Q: What does ML-r²SCAN give for Na2Sc4Al7Ga7C14 in Pbcn?
A: The bulk modulus is 142 GPa.

Task: estimate the ML-r²SCAN+rVV10 result for Y5AgTe4 in I4/m.
Answer: bulk modulus 63 GPa